Cs₂Li₂NpSb₂Te₈ [C2/m] | ML-r2SCAN+rVV10 | cohesive energy Ec 3.13 eV/atom
CsSr₂Mn₂S₅ [P1̄] | ML-r2SCAN+rVV10 | cohesive energy Ec 4.38 eV/atom
Mg₈In₃Ag₄Au₁₅ [Cmcm] | ML-r2SCAN meta-GGA | cohesive energy Ec 3.19 eV/atom
TiFeBAsRh₇ [Pnma] | ML-r2SCAN meta-GGA | cohesive energy Ec 5.61 eV/atom
Co5Ga8 [I-43m] | ML-r2SCAN meta-GGA | cohesive energy Ec 3.68 eV/atom
Mn6Co4Sn5O25 [Cmmm] | ML-r2SCAN+rVV10 | cohesive energy Ec 5.03 eV/atom
Sc₃Ti₂CoRhN₄ [Pmmm] | ML-r2SCAN meta-GGA | cohesive energy Ec 6.25 eV/atom
V₃NiC [P2₁/m] | ML-r2SCAN meta-GGA | cohesive energy Ec 5.60 eV/atom
CsLuS2 [R-3m] | ML-r2SCAN+rVV10 | cohesive energy Ec 5.01 eV/atom
Ca₃Hf₅Ti₂N₁₀ [Pban] | ML-r2SCAN meta-GGA | cohesive energy Ec 6.58 eV/atom
GaScO₃ [R3̄] | ML-r2SCAN meta-GGA | cohesive energy Ec 6.02 eV/atom
Ni2RhIrCo2 [P4mm] | ML-r2SCAN meta-GGA | cohesive energy Ec 5.19 eV/atom
Ga₃Co₂Sn₄ [C2/m] | ML-r2SCAN meta-GGA | cohesive energy Ec 3.36 eV/atom
Na3ThU2Te6 [C2/m] | ML-r2SCAN+rVV10 | cohesive energy Ec 4.26 eV/atom
Tc₄Co₃Ga₂ [P1̄] | ML-r2SCAN meta-GGA | cohesive energy Ec 5.04 eV/atom
Zn₆Cu₆Ir₂Pt₃ [C2/m] | ML-r2SCAN meta-GGA | cohesive energy Ec 3.98 eV/atom
Na₆In₃Ga₃Sb₈ [P222] | ML-r2SCAN+rVV10 | cohesive energy Ec 2.69 eV/atom
Li₃Cu₂Zn₂P₄ [P3̄m1] | ML-r2SCAN meta-GGA | cohesive energy Ec 3.09 eV/atom
Ti₃VZn₄ [Pmmm] | ML-r2SCAN meta-GGA | cohesive energy Ec 3.28 eV/atom
TaNbW₄ [C2/m] | ML-r2SCAN meta-GGA | cohesive energy Ec 7.81 eV/atom
SnAuRu [P6̄2m] | ML-r2SCAN meta-GGA | cohesive energy Ec 4.26 eV/atom
Ru₂Sb₃P [P3̄m1] | ML-r2SCAN meta-GGA | cohesive energy Ec 4.20 eV/atom
V₂As₂O₅ [Cmcm] | ML-r2SCAN meta-GGA | cohesive energy Ec 5.05 eV/atom
SrLaPd₂Si₄ [Amm2] | ML-r2SCAN meta-GGA | cohesive energy Ec 4.87 eV/atom
Ti2SiO2 [I4/mmm] | ML-r2SCAN meta-GGA | cohesive energy Ec 5.99 eV/atom
Ba₄PdO [Cmcm] | ML-r2SCAN meta-GGA | cohesive energy Ec 3.55 eV/atom
TiMnPtAl [P2₁/m] | ML-r2SCAN meta-GGA | cohesive energy Ec 4.99 eV/atom
V₃SbO₁₀ [C2] | ML-r2SCAN meta-GGA | cohesive energy Ec 5.38 eV/atom
Ca₃Ta₂Zn₃Ni₂ [C2/m] | ML-r2SCAN meta-GGA | cohesive energy Ec 3.69 eV/atom
Bi₈Ga₂CrSi₉O₃₆ [Pm] | ML-r2SCAN meta-GGA | cohesive energy Ec 5.28 eV/atom
Ni₉Bi₂Pd₉Au₄ [P4/mmm] | ML-r2SCAN meta-GGA | cohesive energy Ec 4.08 eV/atom
As₆Pd₂S₁₃ [R3] | ML-r2SCAN+rVV10 | cohesive energy Ec 3.32 eV/atom